Neural-network predictions for materials that may not exist.

tetragonal ordered MgSe0.2S0.8 [I-4m2, No. 119], calculated at 300 K / ML-r²SCAN / constant-volume volumetric heat capacity ρc_v 1.57 MJ/(m³ K)
Ra2CuTeO6 [P-1] / ML-r2SCAN and HSE06 / ionic permittivity 11.9
TbNiSb [F-43m], (110) surface, from the bulk band edges / ML-HSE06 (remark: 4f levels left out) / electron affinity (EA) 3.22 eV
Sc6SnSi2S3 [C2/m] / ML-r²SCAN / ρ_0λ along the best axis 25.1 ×10⁻¹⁶ Ω m²
triclinic NiNb2Se2O10 [P-1, No. 2] / ML-r2SCAN+U shifted to the HSE06 gap / photon energy at which the direct absorption coefficient reaches 10 μm⁻¹ 4.66 eV
SrBeO2 [P3121] / ML-r²SCAN / volumetric mass density 4.49 g/cc
orthorhombic Sr3Zn3Pt2 [Cmcm, No. 63] / ML-r²SCAN / CIELAB lightness 78.2
junction between In0.0625Al0.9375As0.8125P0.1875 and In0.5625Al0.4375As0.375P0.625, coherently strained to (110)-oriented GaAs / ML-HSE06 with spin–orbit coupling / estimated band gap E_g of In0.0625Al0.9375As0.8125P0.1875 1.97 eV
YPd2SnAs [P4/nmm] / ML-r²SCAN / reflectance at 650 nm 51.6 %
hexagonal Sc2PdSi3 [P6/mmm, No. 191] / ML-r²SCAN / shear sound velocity 3.78 km/s
hexagonal Ca9CuSi2GeBi2S21 [P63, No. 173] / ML-r²SCAN / ionic permittivity 9.8
monoclinic Cu2CdI3Br [Cm, No. 8] / ML-r2SCAN+rVV10 / spin-orbit-corrected formation energy per atom -0.42 eV per atom
orthorhombic TbNiGa [Pnma, No. 62] / ML-r²SCAN / optical dielectric constant (imaginary part, 633 nm) 17.2
tetragonal Ba9PdC2N5 [I-42m, No. 121] / ML-r2SCAN+rVV10 / rms electron group velocity at E_F 1.57 ×10⁵ m/s
I4/mcm TlInTe2(211) with a Cmcm Fe3Al2Si4(001) overlayer / ML-r2SCAN+rVV10 with HSE06 band edges (remark: this method failed a lab check) / hole injection barrier 0.60 eV
orthorhombic BaYPd2Ge2 [Amm2, No. 38] / ML-r²SCAN / CIELAB lightness 72.5